In place of calculations or measurements, all entries below give a machine-learned model's estimate of what the named method would yield. Some random noise has been added.

[ML-r²SCAN+rVV10] The relaxed work of adhesion for a layer of Sn(100) on a substrate of polar orthorhombic hafnia-type ZrO2(110) with sulfur at 3/4 monolayer coverage sandwiched between them (remark: this method failed a lab check: a work of adhesion's change between two substrates) is about 1.1 J/m2.
ML-DFT (r2SCAN) puts the work of separation (relaxed, with the impurity staying on whichever surface gives the lower energy) for Ni(001) bonded to LiTaO3(11-20) with a sheet density of 1.2e15 aluminum atoms per cm² in between (remark: not checked against measurements) at 1.5 J/m2.
If you need the binding energy (positive = bound) for neutral defects for Co on Y's site next to interstitial S in cubic Y2O3 (Ia-3), ML-hybrid DFT (HSE06) gives about 2.1 eV.
If you need the dopant segregation energy (positive if the dopant prefers the semiconductor interior to every interface site) for the Pd3P/SiGe(001) heterointerface hosting carbon occupying one Si site (remark: an idealized interface), ML-DFT (r2SCAN) gives about -0.22 eV.
Going by ML-hybrid DFT (HSE06), the complex binding energy (neutral pair from neutral constituents, energy released on pairing) for the Al_i-v_Zn complex in zinc-blende ZnS (F-43m) should be about 7.64 eV.
The ML-DFT (r2SCAN) result for the interface segregation energy (referenced to the dopant inside the semiconductor, negative if the best interface site attracts it) of a single indium atom replacing Si placed at the Cd-on-Si(111) interface (remark: an idealized interface) is about -1.18 eV.
ML-DFT (r2SCAN) puts the energy of segregation (dopant at the optimal interface site minus dopant in the semiconductor) for an interface between Zn and Ge(001) containing a single zirconium interstitial (remark: an idealized interface) at -2.83 eV.
Method: ML-hybrid DFT (HSE06); property: binding energy for neutral pair from neutral constituents (positive means attraction); structure: Br on N's site next to interstitial Al in beta-Si3N4 (P63/m); value: 0.3 eV.
At the ML-DFT (r2SCAN) level, the best-site segregation energy for gold at an interstitial site sitting between the ZrSi2 film and the Si(110) surface (remark: an idealized interface) is -3.0 eV.
Result for Mg on Ga's site next to interstitial Hf in β-Ga2O3 (C2/m), ML-hybrid DFT (HSE06) level, E_bind (neutral defects, isolated defects minus complex): about 5.45 eV.
Evaluating the interstitial detachment energy (cost of moving the added interstitial far from the cluster, all species neutral) for Ge containing the copper interstitial attached to a complex of one vacancy and four C on adjoining lattice sites with ML-hybrid DFT (HSE06) gives about 2.8 eV.
Here the work of adhesion (energy per area to part the interface into relaxed surfaces, leaving the impurity where the energy is lower) for the Ag(001)-on-IrO2(101) interface carrying an amount of hydrogen equivalent to 0.83 ML (remark: not checked against measurements) is given by ML-DFT (r2SCAN) as 1.0 J/m2.
For the Nb_{Si}–O_{i} center in silicon-I, the binding energy of the complex (neutral defects, > 0 is attractive) expected from ML-hybrid DFT (HSE06) is 1.76 eV.
System: substitutional P next to Cu at an interstitial site in diamond cubic elemental silicon (Fd-3m); functional: ML-hybrid DFT (HSE06); pair binding energy (neutral pair from neutral constituents, > 0 is attractive): -0.1 eV.
The ML-DFT (r2SCAN) data give the best-site segregation energy for the SrSi/Si(110) heterointerface hosting the hydrogen interstitial (remark: an idealized interface) as -1.1 eV.
In this work, the binding energy Eb (neutral defects, energy released on pairing) for a vacancy of Mo next to Cu on Mo's site in 2H-MoS2 (P63/mmc) at the ML-hybrid DFT (HSE06) level is about 1.0 eV.
